Values estimated by a neural network for real and hypothetical materials (not first-principles results):

YbNi10Os7Pd14 [R-3m, rhombohedral] | ML-HSE06 | predicted bandgap: 0.00 eV
Tl2PuTa3O12 [R-3m, rhombohedral] | ML-HSE06 | predicted bandgap: 2.49 eV
Sc4Sn8SbAs3Cl16 [P-1, triclinic] | ML-HSE06 | predicted bandgap: 1.51 eV
SrGa2Po4 [I422, tetragonal] | ML-HSE06 | predicted bandgap: 0.28 eV
PtZr6Ag4 [Cmcm] | ML-HSE06 | predicted bandgap: 0.00 eV
AcSb [Fm-3m, cubic] | ML-HSE06 | predicted bandgap: 0.05 eV
Sr6YRh(ScO3)6 [R-3, rhombohedral] | ML-GW (G0W0 from r²SCAN) | predicted bandgap: 4.44 eV
ZnPbP14 [Pnma] | ML-HSE06 | predicted bandgap: 1.99 eV
H18C14S4BrN2F [P21, monoclinic] | ML-HSE06 | predicted bandgap: 3.50 eV
MgCrP2O7 [C2, monoclinic] | ML-HSE06 | predicted bandgap: 4.08 eV
SnVO2 [P1, triclinic] | ML-HSE06 | predicted bandgap: 0.00 eV
In4SbS8 [F-43m] | ML-HSE06 | predicted bandgap: 0.00 eV
NaGaOS [Cmcm, orthorhombic] | ML-HSE06 | predicted bandgap: 3.65 eV
La2Gd14NO4F13 [P-1, triclinic] | ML-HSE06 | predicted bandgap: 0.06 eV
ScMn2VIn2Br12 [P-1, triclinic] | ML-HSE06 | predicted bandgap: 2.52 eV
C16H16N2S2 [P-1, triclinic] | ML-HSE06 | predicted bandgap: 3.48 eV
SrMgNiO6 [P312, trigonal] | ML-HSE06 | predicted bandgap: 2.58 eV
Ti7V4RuCl24 [P21/m, monoclinic] | ML-HSE06 | predicted bandgap: 1.76 eV
Fr4Rb2SnPb2O3F12 [P21/c, monoclinic] | ML-HSE06 | predicted bandgap: 3.50 eV
Cd3Ga8Si5As14 [P4/mmm, tetragonal] | ML-DD-r²SCANH with spin-orbit coupling | predicted bandgap: 0.84 eV
SrZn2As2 [P4/nmm, tetragonal] | ML-HSE06 | predicted bandgap: 0.51 eV
TlSO2Cl [P21, monoclinic] | ML-HSE06 | predicted bandgap: 3.65 eV
NaGaIn2O8·2H2O [P-1, triclinic] | ML-HSE06 | predicted bandgap: 4.07 eV
BaLa2FeO6 [P-1] | ML-HSE06 | predicted bandgap: 2.49 eV